ML estimates for real and hypothetical materials (not first-principles results)

Al1 H5 Sr1 (space group Pna21, No. 33) by ML-r2SCAN shifted to the HSE06 gap → c-axis refractive index at 589 nm 2.08
Fe4 Ge1 O8 (space group C2/m, No. 12) by ML-PBEsol+U → n 2.40
Ba1 Bi2 Sr2 (space group P-3m1, No. 164) by ML-r2SCAN shifted to the HSE06 gap + spin-orbit coupling → long-wavelength refractive index 2.96
Y1 Zn5 Zr1 (space group P4/mmm, No. 123) by ML-r2SCAN meta-GGA → density of electronic states at εF 0.372 per eV per atom
MgZr2In4MoPt6 (space group P4/mmm) by ML-r2SCAN meta-GGA → spin polarization at the Fermi level 6 %
Na2TlSb (space group Fm-3m) by ML-r2SCAN meta-GGA → volume 26.7 Å³ per atom
Ga8MgAg2 (space group C2/m) by ML-r2SCAN meta-GGA → magnetic moment per atom 0.000 μ_B/atom
Cl3 N1 W1 (space group P-1, No. 2) by ML-r2SCAN+rVV10 → theoretical minimum κL 0.362 W/mK
Fe5 O18 Sr8 (space group I4/mmm, No. 139) by ML-r2SCAN+U → spin polarization at the Fermi level 99 %
a-ZrSiBOx (Zr:Si:B = 48:35:17) by ML-r2SCAN with HSE06's shift (remark: a learned potential made the glass; this method failed a lab check) → index of refraction (n) for 633 nm light 1.830
Bi2 Ga2 Zn1 (space group P4/mbm, No. 127) by ML-r2SCAN meta-GGA → elastic modulus (E) 23.0 GPa
Mn1 Nb1 Pt6 (space group P4/mmm, No. 123) by ML-r2SCAN meta-GGA → visible light transmittance of a 10 nm film 10.3 %